Estimated by a model fitted to DFT

Crystal; Theory; Remark; Result
TiAl3(101) [I4/mmm]/FeNi3(111) [Pm-3m] interface; estimated r2SCAN+rVV10; -; work per unit area to separate the interface into two free surfaces 3.9 J m-2
TiSi2(111) [Fddd]/TiB(101) [Pnma] interface; estimated r2SCAN+rVV10; -; work per unit area to separate the interface into two free surfaces 4.1 J m-2
Pa-3 PdAs2(100) on P42/mnm GeO2(110); estimated r2SCAN+rVV10; this method failed a lab check: work of separation; work per unit area to separate the interface into two free surfaces 1.1 J m-2
NiAl(110) on NbC(001) (rock salt structure); estimated r2SCAN+rVV10; this method has passed no lab check, and failed one on pairs that react; reversible work per unit area to separate the interface into two free surfaces 2.2 J m-2